# Neural-network predictions for known or invented materials (not simulated directly)

formula & space group & case & method & remark & result \\
\hline
Ag2 Ca1 Cu2 Mg1 P4 S12 & C2/c, monoclinic & calculated at 300 K & ML-r2SCAN+rVV10 & - & κ_L (isotopically pure) 0.7 W/(m K) \\
ordered Cd0.5Hg0.5S & Cm, monoclinic & calculated at 300 K & ML-r2SCAN & - & κ_L (isotopically pure) 0.9 W/(m K) \\
monolayer phosphorene on Re(0001) & - & - & ML-r2SCAN+rVV10 & - & work of adhesion W_adh for rigid separation 3.8 J m-2 \\
ZnIn2SnP4 & I-42m & temperature: 300 & ML-r2SCAN+rVV10 & - & Tr(κ_L)/3 of the isotopically pure material at 300 K (BTE, r2SCAN functional) 43 W/(m K) \\
TbAu2O4 (terbium gold oxide) & P4_1, tetragonal & - & ML-HSE06 & - & high-frequency dielectric constant ε_∞ 6.3 \\
Ge2 Mg5 P10 Sn3 (010) & Pccm, orthorhombic & - & ML-r2SCAN+rVV10 & - & surface formation energy 0.8 J m-2 \\
β-BaB2O4(11-20)/orthorhombic PtF4(110) junction & - & - & ML-r2SCAN+rVV10 with HSE06 band edges & - & band offset VBM(film) − VBM(substrate) 0.4 eV \\
Al2Sr3As & Fd-3m & neutral As vacancy, As-rich & ML-r2SCAN & - & defect formation enthalpy ΔH_f 3.3 eV \\
CaLaAuSe3 (calcium lanthanum gold selenide) & Cmcm, orthorhombic & - & ML-r2SCAN and r2SCAN+rVV10 & - & static ε_r 19 \\
Li2 Ni2 O19 Pb1 S5 (011) & Pmmm, orthorhombic & - & an ML model of the study of adsorption in HSE06+D4 (starting from r2SCAN's structures) & - & adsorption energy E_ads of CO calculated using HSE06 with the D4 dispersion correction -0.5 eV \\
Pb(111) on GaPO4(01−12) (berlinite structure) & - & - & ML-r2SCAN+rVV10 & this method failed a lab check & work of interfacial separation per unit area 0.5 J m-2 \\
Pt(001)–Ca-terminated CaZrO3(010) (orthorhombic perovskite type) interface & - & - & ML-r2SCAN+rVV10 & this method failed a lab check & work of interfacial separation per unit area 1.5 J m-2 \\
As1 O9 P3 & P-1, triclinic & - & ML-r2SCAN & - & hole effective mass 5 m₀ \\
CaLu2O4 (calcium lutetium oxide) & Fd-3m, cubic & (211) facet, from the bulk band edges & ML-HSE06 & - & ionization energy 5.8 eV \\
La9 Si2 Sn3 & P-3m1, trigonal & - & ML-r2SCAN & - & estimated electronic band gap 0.0 eV \\
Ru(0001) on YPO4(100) (zircon structure) & - & - & ML-r2SCAN+rVV10 & this method failed a lab check & work of interfacial separation per unit area 1.0 J m-2 \\
Ga0.6Hf0.4O1.7/4H-SiC interface & - & - & ML-r2SCAN with hybrid band edges & a learned potential made the glass; this method failed a lab check & electron injection barrier -0.1 eV \\
Pt5Zn4Al intermetallic & P4/mmm, tetragonal & - & ML-r2SCAN & - & E_f -0.7 eV/atom \\
Al2In3Ga2Rh & P4/mmm & (111) surface & ML-r2SCAN & - & electron work function 4.1 eV \\
Mn7(VO4)6 & P-1 & - & ML-HSE06 & - & estimated electronic band gap 1.6 eV \\
junction between PbHfxSn1−xO3 (x = 0.75) and BaxPb1−xSnO3 (x = 0.5) (substrate: PbSn0.5Ti0.5O3(001)) & - & - & an ML model of a dielectric-dependent hybrid+SOC & this method failed a lab check & band offset CBM(second layer) − CBM(first layer) -1.0 eV \\
F4 Np1 O1 & P-1, triclinic & - & ML-r2SCAN+rVV10 & without LO-TO splitting & ω_max(Γ) 1003 cm^-1 \\
phase Pi Al3Si2O7(OH)3 & - & - & ML-r2SCAN & - & modulus of rigidity 92 GPa \\
Na4Ca3P4 & Immm & (110) surface & ML-RPBE & - & RPBE-calculated hydrogen adsorption energy ΔE_H* -0.2 eV \\
junction between GaAs1−xPx (x = 0.875) and GaAs1−xPx (x = 0.5625) (substrate: GaP(001)) & - & - & ML-HSE06+SOC & this method failed a lab check & band offset VBM(first layer) − VBM(second layer) -0.3 eV \\
Ga2Zr2O7/Ge interface & - & - & ML-r2SCAN with hybrid band edges & a learned potential made the glass; this method failed a lab check & electron injection barrier 1.8 eV \\
amorphous Y59Mg41 oxide & - & - & ML-r2SCAN+rVV10 & a learned potential made the glass & formation energy -3.4 eV/atom \\
glassy InGeAsSe (atomic ratio In:Ge:As:Se = 11:9:51:29) & - & - & ML-r2SCAN & a learned potential made the glass & static dielectric constant ε_0 17 \\
glassy Al20Si13.2Y2.3Mg2.3O62.2 & - & - & ML-r2SCAN & a learned potential made the glass & formation energy -3.1 eV/atom \\
Ba2CoRuO6 & I4/mmm & - & ML-r2SCAN+U+rVV10 & - & estimated electronic band gap 0.8 eV \\
half-Heusler HoAuSn(110)/tetragonal XeF2(110) junction & - & - & ML-r2SCAN+rVV10 with HSE06 band edges & 4f levels left out & band offset VBM(film) − VBM(substrate) 2.7 eV \\
glassy Al26.8Si8.8Y2.7O61.8 & - & - & an ML model of a learned potential & - & density ρ 2.9 g/cm3 \\